Estimated by a model fitted to DFT

[ML-HSE06] α-Al2O3, B on Al's site next to Hf on Al's site (remark: shallow levels aren't counted): transition level above valence band (+1/-1) = 6.28 eV